crystal & space group & functional & energy of formation [eV/atom] \\
\hline
MnCuBi & P4/nmm & ML-DFT-r2SCAN & 0.04 \\
Sc2BeB2N & P-6m2 & ML-DFT-r2SCAN & -1.13 \\
Sc₄Zr₄N₅ & Pmm2 & ML-DFT-r2SCAN & -1.61 \\
AgNiGa & I4mm & ML-DFT-r2SCAN & -0.10 \\
AgCuP₂S₆ & C2/c & ML-DFT-r2SCAN & -0.25 \\
Y₄Se₅ & I4/m & ML-DFT-r2SCAN & -2.15 \\
Sb₄AsSe₇ & P-3m1 & ML-DFT-r2SCAN & -0.18 \\
NdInVN₃ & P4/mmm & ML-DFT-r2SCAN & -0.89 \\